Learned estimates of DFT results for known or invented materials:

We ran ML-r2SCAN with HSE06 band edges on SiGe(100) with a Pd$_{3}$Pb overlayer (remark: this method failed a lab check) and found that its barrier height Φ$_{Bn}$ is 0.75 eV. We ran ML-r2SCAN with HSE06 band edges on diamond(111) with a PdGa overlayer (remark: this method failed a lab check) and found that its barrier height Φ$_{Bn}$ is 4.29 eV. We ran ML-r2SCAN with HSE06 band edges on GaSb(100) with a VSb$_{2}$ overlayer (remark: this method failed a lab check) and found that its barrier height Φ$_{Bn}$ is 0.50 eV. When YZn12 on Cd2SeTe(001) is calculated with ML-r2SCAN with HSE06 band edges (remark: this method failed a lab check), the barrier height Φ$_{Bn}$ is -0.13 eV.